Crystal	Space group	System	Functional	Remark	Result
Zr<sub>4</sub>MnO<sub>2</sub>	P4/m	(211) surface plane	ML-r2SCAN meta-GGA	-	E<sub>vac</sub> − E<sub>F</sub> 3.43 eV
film of Ge<sub>2</sub>ON<sub>2</sub>(100) [Cmc2<sub>1</sub>] on AlF<sub>3</sub>(0001) [R-3c]	-	-	ML-r²SCAN+rVV10 with HSE06 band edges	-	valence band discontinuity ΔE<sub>v</sub> (positive if higher in Ge<sub>2</sub>ON<sub>2</sub>) 3.46 eV
amorphous S-Se-Ge-Si (27 at.% Se, 20 at.% Ge and 7 at.% Si, balance S)	-	-	ML-r²SCAN+D3	a learned potential made the glass	predicted band gap E<sub>g</sub> excluding band-tail states 2.19 eV
Ti<sub>6</sub>NiPd<sub>5</sub>	C2/m	-	ML-r2SCAN meta-GGA	-	shear elastic modulus 56 GPa
OsO2 on In2AsP(110)	-	-	ML-r2SCAN meta-GGA	-	interface energy E<sub>int</sub> -1.67 J m⁻²
amorphous Te-Sb-Si (14 at.% Sb and 13 at.% Si, balance Te)	-	-	ML-r²SCAN+rVV10	a learned potential made the glass	volumetric mass density 5.27 g cm⁻³
NbGa8Fe16Co3	Pmmm	-	ML-r2SCAN meta-GGA	-	compression modulus 156 GPa
Nb<sub>5</sub>Ir<sub>3</sub>C	P6<sub>3</sub>/mcm	(21-30) surface plane	ML-r2SCAN meta-GGA	-	surface energy γ 2.66 J m⁻²